# Predictions of a model fitted to DFT for real and hypothetical materials (not first-principles results)

Calculations on a Sc2Rb3I6Cl3(0001) slab (P-3m1) with ML-r2SCAN+rVV10 yield a VBM depth below vacuum of 5.99 eV.

Calculations on TiCr2GeSe6 (Fdd2) with ML-HSE06 with spin-orbit coupling where it matters, averaged at 300 K, over all directions yield a direction-averaged hole mass from HSE06 of 0.70 m_0.

Calculations on Ti3ZnSi3Ni4W6 (C2) with ML-revTPSS yield a formation enthalpy of -0.35 eV per atom.

Calculations on Cr4AlRhS8 (I-4m2) (absolute temperature 300 K) with ML-r2SCAN meta-GGA yield an isotopically pure lattice thermal conductivity of 10.3 W/(m K).

Calculations on a native O interstitial (O_{i}) in LuTaO4 (lutetium tantalate) (I4_1/amd) (Δμ at the growth limit of lowest defect ΔHf) with ML-r2SCAN with HSE06 band edges (remark: further charges may be stable) yield a formation energy for EF in the middle of the band gap of 1.66 eV.

With ML-r2SCAN meta-GGA, we obtain for amorphous Hf81Fe19 oxide (remark: a learned potential made the glass) a DC dielectric constant of 18.9.

Calculations on AlAs0.5P0.5/Ge on Si0.25Ge0.75(001) with ML-HSE06 with spin–orbit coupling (remark: this method failed a lab check) yield a conduction band offset Ec(second layer) − Ec(first layer) of 0.30 eV.

With ML-r2SCAN meta-GGA, we obtain for a dilute Cu solute in Sc (P63/mmc) a ΔH_sol (elemental solute reference) of 0.23 eV.

With ML-r2SCAN+rVV10 with HSE06 band edges, we obtain for tin disulfide (0001) on silver pertechnetate (001) a valence band offset Ev(film) − Ev(substrate) of 0.16 eV.

With ML-r2SCAN meta-GGA, we obtain for the (102) surface of Sc3Co6P5 (Pmmn) a surface energy of 1.85 J m⁻².

With ML-HSE06 with spin–orbit coupling, we obtain for the junction between In0.5Al0.5As0.9375Sb0.0625 and Al0.875In0.125P, pseudomorphic on InAs0.125P0.875(001) (remark: this method failed a lab check) a valence band offset Ev(first layer) − Ev(second layer) of 0.37 eV.

With ML-r2SCAN meta-GGA, we obtain for BiYO3 (P21/c) an effective mass (holes) of 2.71 m_0.